Q: What does ML-r²SCAN give for Cu3Mn4Er2Se5S4 in #160?
A: The stiffness coefficient c33 is 111 GPa.

Task: estimate the ML-r²SCAN result for PdCd3Tl5Y13 in #63.
Answer: stiffness coefficient c33 99 GPa

Q: What does ML-r2SCAN+U+rVV10 give for TiNbSbO6 in P-1?
A: The stiffness coefficient c33 is 199 GPa.

Q: What does ML-r²SCAN give for YCoSn2 in P4/nmm?
A: The stiffness coefficient c33 is 122 GPa.

Q: What does ML-r²SCAN give for NbScC2 in #166?
A: The stiffness coefficient c33 is 466 GPa.

Q: What does ML-r2SCAN+U give for CoSrSiO4 in #173?
A: The stiffness coefficient c33 is 150 GPa.

Task: estimate the ML-r²SCAN result for Nb4Sb3PS12 in #160.
Answer: stiffness coefficient c33 48 GPa

Q: What does ML-r2SCAN+rVV10 give for SnCu2Na in #164?
A: The stiffness coefficient c33 is 57 GPa.

Q: What does ML-r2SCAN+rVV10 give for YZr4InTe12 in Cm?
A: The stiffness coefficient c33 is 35 GPa.

Q: What does ML-r²SCAN give for Al2BaO4 in #40?
A: The stiffness coefficient c33 is 159 GPa.

Q: What does ML-r²SCAN give for Os2Ga2Sc3Tb2 in #139?
A: The stiffness coefficient c33 is 128 GPa.

Q: What does ML-r²SCAN give for Sn4Ga3InZn24Ba8 in #166?
A: The stiffness coefficient c33 is 85 GPa.

Q: What does ML-r²SCAN give for CoWS8 in #163?
A: The stiffness coefficient c33 is 54 GPa.

Task: estimate the ML-r²SCAN result for Pt6Zn6Sr2Ba in #44.
Answer: stiffness coefficient c33 140 GPa

Task: estimate the ML-r²SCAN result for MnV2Fe6RuPt2 in I4mm.
Answer: stiffness coefficient c33 240 GPa

Q: What does ML-r²SCAN give for SnPtAl in I4mm?
A: The stiffness coefficient c33 is 177 GPa.